{"compound": "Ti6Al4CdNi5C3", "space_group": "#174", "method": "ML-DFT-r2SCAN", "absorptive part of the interband relative permittivity at 1.5 eV": 24.8}
{"compound": "Sr3Pd4Si4", "space_group": "#71", "method": "ML-DFT-r2SCAN", "absorptive part of the interband relative permittivity at 1.5 eV": 16.8}
{"compound": "La2MgGa3", "space_group": "#69", "method": "ML-DFT-r2SCAN", "absorptive part of the interband relative permittivity at 1.5 eV": 22.3}
{"compound": "SrY4S5", "space_group": "#12", "method": "ML-DFT-r2SCAN", "absorptive part of the interband relative permittivity at 1.5 eV": 4.29}
{"compound": "Sr2YPdPt6B2", "space_group": "#166", "method": "ML-DFT-r2SCAN", "absorptive part of the interband relative permittivity at 1.5 eV": 27.2}
{"compound": "La9Sb2Te3P", "space_group": "#156", "method": "ML-r2SCAN+rVV10", "absorptive part of the interband relative permittivity at 1.5 eV": 10.9}
{"compound": "Y8PtSn2", "space_group": "#12", "method": "ML-DFT-r2SCAN", "absorptive part of the interband relative permittivity at 1.5 eV": 20.8}
{"compound": "Ba2Au3GaSn4", "space_group": "#115", "method": "ML-DFT-r2SCAN", "absorptive part of the interband relative permittivity at 1.5 eV": 18.8}
{"compound": "Hf6Hg3O2P", "space_group": "R-3m", "method": "ML-DFT-r2SCAN", "absorptive part of the interband relative permittivity at 1.5 eV": 24.8}
{"compound": "In3Ti2TaN6", "space_group": "C2/m", "method": "ML-DFT-r2SCAN", "absorptive part of the interband relative permittivity at 1.5 eV": 9.1}
{"compound": "Mg3ZnIn2", "space_group": "#123", "method": "ML-DFT-r2SCAN", "absorptive part of the interband relative permittivity at 1.5 eV": 19.8}
{"compound": "Sc2RhZn16", "space_group": "#160", "method": "ML-DFT-r2SCAN", "absorptive part of the interband relative permittivity at 1.5 eV": 24.3}